Learned estimates of DFT results.

| formula | space group | case | method | remark | result |
|---|---|---|---|---|---|
| amorphous B71Ti15Zr14 oxide | - | - | ML-DFT (r2SCAN) | a learned potential made the glass | static dielectric constant 7.5 |
| LiSrTa2O6F | Imma | - | ML-DFT (r2SCAN) | without LO-TO splitting | top optical phonon 927 cm-1 |
| InP(110) covered by RbTbSe₂(101̄1) | - | - | ML-r2SCAN+rVV10 with HSE06 band edges | 4f levels left out | valence offset (film less substrate) -0.3 eV |
| NiAs2O6 | P-31m | (10-11) surface | ML-r2SCAN+U | - | surface energy 1.0 J/m2 |
| Cu/Ga₂AsSb(001) metal-semiconductor junction | - | - | ML-DFT (r2SCAN) | - | interface energy 0.9 J/m² |
| TiTe₂(0001)/Ba₃P₄(100) contact | - | - | ML-r2SCAN+rVV10 with HSE06 band edges | this method failed a lab check | electron barrier 0.5 eV |
| Cu₅Au₄Pd | P1̄ | - | ML-DFT (r2SCAN) | - | bulk modulus 161 GPa |
| FeAs₂(010) with a TiN(100) overlayer | - | - | ML-r2SCAN+rVV10 | this method failed a lab check | work of separation 1.1 J/m² |
| SiO₂/HfO₂ (amorphous, oxide dipole layer with Ga/Be = 75/25) | - | - | ML-DFT (r2SCAN) | a learned potential made the glass; this method failed a lab check; the HfO2 is largely crystalline | threshold shift 0.13 V |
| ScAl₃/BAs(001) metal-semiconductor junction | - | - | ML-r2SCAN with HSE06 band edges | this method failed a lab check | electron barrier 1.0 eV |
| CaBiSbO₆ | P3̄1c | - | ML-DFT (r2SCAN) | - | static permittivity 10 |
| Tl₂AgInSb₂Si₂Se₄ | P3̄m1 | - | ML-DFT (r2SCAN) | - | electronic permittivity 12 |
| Pt(100)/Sm₂O₂Te(103) contact | - | - | ML-r2SCAN+rVV10 with HSE06 band edges | this method failed a lab check; 4f levels left out | electron barrier 1.2 eV |
| Ba6Fe23 | Fm-3m | (100) surface | an ML model of the study of adsorption in HSE06+D4 (starting from r2SCAN's structures) | - | adsorption energy of OH by HSE06+D4 -1.9 eV |
| Ag₃YTe₄ | P4̄3m | (110) surface | ML-DFT (r2SCAN) | - | work function 5.3 eV |
| Tl₂Sr₃I₈ | Pnma | - | ML-hybrid DFT (HSE06) | - | estimated band gap 4.4 eV |